Estimates for ideal, clean interfaces

At the surrogate r2SCAN+rVV10 level, MgSiN2 (100) covered by Mo (110) (remark: this method failed its lab check) shows a work of separation of 2.54 J/m².
At the surrogate r2SCAN+rVV10 level, hexagonal YSi2 (11-20) on cubic YPt3 (100) shows a work of separation of 3.91 J/m².
According to surrogate r2SCAN+rVV10, tetragonal Pd4S (001) on cubic KHgF3 (100) (remark: this method failed a lab check: work of separation) has a work of separation of 1.94 J/m².
At the surrogate r2SCAN+rVV10 level, tetragonal MnF2 (110) on cubic CaO (100) shows a work of separation of 1.01 J/m².
At the surrogate r2SCAN+rVV10 level, hexagonal Mg (0001) on tetragonal La2BiO2 (101) shows a work of separation of 1.15 J/m².
According to surrogate r2SCAN+rVV10, Pm-3m Fe4N(100) on P42/nmc ZrO2(100) (remark: this method failed a lab check: work of separation) has a work of separation of 2.36 J/m².
At the surrogate r2SCAN+rVV10 level, orthorhombic V2C (110) on orthorhombic Sr2SnS4 (100) (remark: this method failed a lab check: work of separation) shows a work of separation of 2.49 J/m².
At the surrogate r2SCAN+rVV10 level, orthorhombic Pd2B (110) on cubic Rb2O (110) (remark: this method failed a lab check: work of separation) shows a work of separation of 1.33 J/m².
At the surrogate r2SCAN+rVV10 level, P-62m Pt2Ge(11-21) on C2/m TaSb2(001) shows a work of separation of 3.19 J/m².
At the surrogate r2SCAN+rVV10 level, cubic VFeSb (110) on tetragonal BaTe2 (112) shows a work of separation of 1.9 J/m².
According to surrogate r2SCAN+rVV10, orthorhombic Zr3AlN (021) on rhombohedral LiPb (11-20) has a work of separation of 1.87 J/m².
According to surrogate r2SCAN+rVV10, orthorhombic Ag2GeO3 (011) on cubic CdTe (110) has a work of separation of 1.15 J/m².
At the surrogate r2SCAN+rVV10 level, cubic ZrW2 (110) on orthorhombic YAlO3 (100) (remark: this method failed a lab check: work of separation) shows a work of separation of 2.46 J/m².
According to surrogate r2SCAN+rVV10, SiO2 (110) (I-42d) on hexagonal CuScO2 (11-22) has a work of separation of 2.21 J/m².
According to surrogate r2SCAN+rVV10, rhombohedral Bi (0001) on cubic Cu2O (111) (remark: this method failed a lab check: work of separation) has a work of separation of 0.81 J/m².
According to surrogate r2SCAN+rVV10, rhombohedral Ni3S2 (10-11) on cubic ScPd3 (110) has a work of separation of 2.21 J/m².